At the ML-DFT (r2SCAN) level, a V₃Ge/AlGaN₂(101̄0) Schottky contact shows an interface energy of 1.59 J/m².
At the ML-DFT (r2SCAN) level, TiC on InAs(110) shows an interface energy of 0.80 J/m².
According to ML-DFT (r2SCAN), a Rh₂Ge/Si(110) Schottky contact, with H segregated at the interface has an interface energy of -0.66 J/m².
According to ML-DFT (r2SCAN), an YGa₂/AlN(0001) Schottky contact has an interface energy of 1.71 J/m².
At the ML-DFT (r2SCAN) level, a Cr₃Si/c-BN(001) Schottky contact shows an interface energy of 4.44 J/m².
At the ML-DFT (r2SCAN) level, YIn on CdS(000-1) shows an interface energy of -2.14 J/m².
At the ML-DFT (r2SCAN) level, NbSi2 on CdS(000-1) shows an interface energy of 1.27 J/m².
According to ML-DFT (r2SCAN), a V₃Si/AlP(001) Schottky contact has an interface energy of 0.85 J/m².
At the ML-DFT (r2SCAN) level, a V₂C/Si(110) Schottky contact shows an interface energy of 1.28 J/m².
According to ML-DFT (r2SCAN), a Be₄B/AlAs(110) Schottky contact has an interface energy of 1.57 J/m².
At the ML-DFT (r2SCAN) level, Hf2Si on GaSb(001) shows an interface energy of 0.88 J/m².
At the ML-DFT (r2SCAN) level, Nb3Sn on AlAs(001) shows an interface energy of 0.83 J/m².
At the ML-DFT (r2SCAN) level, an YAu/In₂AsP(110) Schottky contact shows an interface energy of -0.68 J/m².
According to ML-DFT (r2SCAN), an YSb/O-terminated diamond(111) Schottky contact has an interface energy of -5.01 J/m².
At the ML-DFT (r2SCAN) level, NiP3 on β-Ga2O3(100) shows an interface energy of 1.54 J/m².
At the ML-DFT (r2SCAN) level, Pd2Ge on α-Ga2O3(0001) shows an interface energy of 1.73 J/m².
At the ML-DFT (r2SCAN) level, a Hf₅Si₃/Si(110) Schottky contact, with Sb segregated at the interface shows an interface energy of 1.04 J/m².
According to ML-DFT (r2SCAN), a Sr/In₂AsP(110) Schottky contact has an interface energy of -2.81 J/m².
According to ML-DFT (r2SCAN), a CoGa₃/Ge(111) Schottky contact has an interface energy of 0.77 J/m².
According to ML-DFT (r2SCAN), a V₃Ge/AlGaSb₂(001) Schottky contact has an interface energy of 1.12 J/m².
At the ML-DFT (r2SCAN) level, a TaPt₃/Si(001) Schottky contact shows an interface energy of 0.21 J/m².
According to ML-DFT (r2SCAN), a NbPt₂/SiGe(110) Schottky contact has an interface energy of 0.18 J/m².
According to ML-DFT (r2SCAN), a NiZn/GaN(0001̄) Schottky contact has an interface energy of 1.52 J/m².
According to ML-DFT (r2SCAN), an Au₃Cu/H-terminated diamond(110) Schottky contact has an interface energy of -0.12 J/m².
According to ML-DFT (r2SCAN), a ScAg/InAlAs₂(001) Schottky contact has an interface energy of -0.77 J/m².
At the ML-DFT (r2SCAN) level, a RhAs/ZnS(110) Schottky contact shows an interface energy of 1.17 J/m².
At the ML-DFT (r2SCAN) level, an Yb/InGaAs₂(001) Schottky contact shows an interface energy of -2.97 J/m².
According to ML-DFT (r2SCAN), a Ta/ZnS(001) Schottky contact has an interface energy of 0.14 J/m².
At the ML-DFT (r2SCAN) level, a Zr₂Cu/AlGaN₂(0001̄) Schottky contact shows an interface energy of -1.01 J/m².
At the ML-DFT (r2SCAN) level, a Sr/diamond(110) Schottky contact shows an interface energy of 3.78 J/m².
According to ML-DFT (r2SCAN), a V₃Si/CdSe(101̄0) Schottky contact has an interface energy of 0.85 J/m².
According to ML-DFT (r2SCAN), an ErSb/Si(110) Schottky contact, with Sc segregated at the interface has an interface energy of 0.59 J/m².